Machine-learning estimates, not calculations

Formula	System	Functional	Migration barrier [eV]
zinc-blende ZnS	interstitial Pd diffusion, singly positive	ML-predicted r²SCAN	0.35